Estimates, from a fitted model

Actually the ML-estimated polycrystalline Poisson's ratio of MnSiRh2 is 0.33.